Wherever a method is named below, the value is a machine-learned estimate of what it would give, not a calculation or measurement. Some random noise has been added.

Method: ML-HSE06; property: neutral binding energy (referenced to the two isolated neutral defects, positive if pairing is favoured); structure: the 1NN complex of an interstitial vanadium atom with one Zr atom in place of a host Mo atom in MoS2 (P63/mmc); value: 1.72 eV.
ML-HSE06 | Al2O3 (C2/m) with a single Sn atom replacing Al sitting right next to interstitial Ru (remark: all defects neutral) | pair binding energy | about 0.4 eV
When a defect pair in wurtzite BeO with the V_Be defect next to the As_Be substitutional defect (remark: all defects neutral) is treated with ML-HSE06, the binding energy is 7.7 eV.
Our ML-HSE06 estimate of the complex binding energy (sum of the two neutral formation energies minus that of the neutral pair) for a pair of adjacent defects in Cu2O comprising a single Ti atom replacing Cu and the Ag_i defect is 2.0 eV.
Using ML-HSE06, we find that the pairing energy (isolated neutral defects minus neutral pair, positive if bound) for a pair of adjacent defects in AlAs comprising the Cd-on-Al substitution and a single Al vacancy is 0.4 eV.
According to ML-HSE06, the binding energy (drop in energy from two distant neutral defects to one neutral pair) for the first-neighbour pair formed by an extra Ti atom between lattice sites and one Au atom in an interstitial position in SrTiO3 equals 2.0 eV.
When a pair of adjacent defects in bixbyite Y2O3 comprising C occupying one Y site and the Co_i defect (remark: all defects neutral) is treated with ML-HSE06, the pairwise binding energy is 3.9 eV.
Checked the ML-HSE06 defect binding energy (pair and separate parts all uncharged, positive means bound) for the nearest-neighbour configuration of the Ca_La substitutional defect and the Ni_i defect in hexagonal La2O3 and got about 4.13 eV.
The ML-HSE06 functional places the defect-pair binding energy (all species neutral, positive for attraction) for H occupying one O site with the Hf interstitial as its nearest neighbour in SrTiO3 at 0.64 eV.
If you need the defect-defect binding energy for one Sb atom in place of a host Se atom immediately neighbouring N on the Se sublattice in zinc-blende ZnSe (remark: all defects neutral), ML-HSE06 gives 0.9 eV.
Property: binding energy; system: Y occupying one Ga site and one Co atom in place of a host Ga atom in adjacent positions in the GaP (F-43m) lattice (remark: all defects neutral); ML-HSE06 value: about 0.50 eV.
The pair binding energy (energy of the isolated neutral defects minus that of the neutral pair) that ML-HSE06 assigns to an interstitial Fe atom as a nearest neighbour of the C_O substitutional defect in anatase TiO2 is 3.38 eV.
